Estimated by a model fitted to DFT

Q: What does surrogate hybrid DFT (HSE06) give for Li on Ga's site next to Mn on Ga's site in β-Ga2O3 (C2/m)?
A: The E_bind for Li_Ga²⁻ + Mn_Ga⁺ -> (Li_Ga–Mn_Ga)⁻ (positive means attraction) is 1.14 eV.

Task: estimate the ML-hybrid DFT (HSE06) result for the Co_i-Ti_Al complex in aluminium nitride.
Answer: E_bind for Ti_Al⁰ + Co_i⁰ -> (Ti_Al–Co_i)⁰ (positive means attraction) 1.15 eV

Q: What does ML-estimated hybrid DFT (HSE06) give for Ba on Ti's site next to Hf on Ti's site in rutile TiO2 (P42/mnm)?
A: The E_bind for Fermi level at the host's own trapped hole's level (positive means attraction) is -0.04 eV.

Q: What does surrogate hybrid DFT (HSE06) give for the Li_i-Fe_i complex in elemental silicon?
A: The E_bind for neutral pair from neutral constituents (positive means attraction) is 0.17 eV.